Estimated by a model fitted to DFT

- ZB GaAs, V_As-Mn_i pair: ML-HSE06 (remark: shallow levels aren't counted) E(+2/+1) − E_VBM 0.32 eV
- monoclinic HfO2, Li at a site normally held by Hf with Te occupying one O site as its nearest neighbour: ML-HSE06 (remark: shallow levels aren't counted) position of the -1/-3 level above the VBM 3.09 eV
- wurtzite AlN (P63mc), Li on Al's site next to Mo on Al's site: surrogate HSE06 (remark: shallow levels aren't counted) +2/+1 ionization level above the VBM 0.31 eV
- 4H-SiC, Ag on C's site next to interstitial H: ML-predicted HSE06 (remark: shallow levels aren't counted) energy of the +1/0 transition above the valence band top 0.86 eV
- diamond cubic Si (Fd-3m), first-neighbour pair formed by Co at an interstitial site and the Na interstitial: ML-estimated HSE06 (remark: shallow levels aren't counted) location of ε(+2/+1) above the valence band edge 0.71 eV
- fluorite CaF2, C on F's site next to Re on Ca's site: ML-estimated HSE06 (remark: shallow levels aren't counted) ε(+5/+4) referenced to the valence band edge 2.91 eV
- cubic Sc2O3, Ag substituting for Sc and the La_Sc substitutional defect on neighbouring sites: ML-HSE06 (remark: shallow levels aren't counted) 0/-1 thermodynamic level (from VBM) 1.51 eV
- monoclinic ZrO2, complex of indium on the zirconium site and a fluorine interstitial: surrogate HSE06 (remark: shallow levels aren't counted) energy of the 0/-2 transition above the valence band top 1.69 eV
- zircon, ZrSiO4, Ge on Zr's site next to La on Si's site: ML-predicted HSE06 (remark: shallow levels aren't counted) +1/0 level relative to the VBM 0.99 eV
- alpha-quartz SiO2, complex of a V_Si vacancy and a Na atom at an interstitial site: estimated HSE06 (remark: shallow levels aren't counted) transition level for +1/0 relative to the VBM 2.14 eV
- Hf0.5Zr0.5O2 in hafnia's polar orthorhombic form, with Hf and Zr in alternate (001) planes, single Si atom replacing Hf in the first coordination shell of the F interstitial: surrogate HSE06 (remark: shallow levels aren't counted) transition level above valence band (+2/+1) 0.57 eV
- wurtzite GaN (P63mc), interstitial Ga next to interstitial O: estimated HSE06 (remark: shallow levels aren't counted) ε(+3/+1) referenced to the valence band edge 1.21 eV
- B4 ZnO, In on Zn's site next to Mo on Zn's site: ML-predicted HSE06 (remark: shallow levels aren't counted) thermodynamic charge transition level (+4/+3) from the valence band 0.39 eV
- monoclinic Ga2O3, complex of a Na interstitial and an O interstitial: ML-predicted HSE06 (remark: shallow levels aren't counted) (+2/+1) level measured from the valence band maximum 0.99 eV
- cubic BAs (F-43m), one Sr atom in place of a host B atom immediately neighbouring one Si atom in place of a host As atom: ML-predicted HSE06 (remark: shallow levels aren't counted) transition level above valence band (+1/0) 0.19 eV
- crystalline InGaZnO4, with Ga and Zn ordered in rows, N on O's site next to Y on Ga's site: ML-predicted HSE06 (remark: shallow levels aren't counted) ε(+4/+2) − E_V 1 eV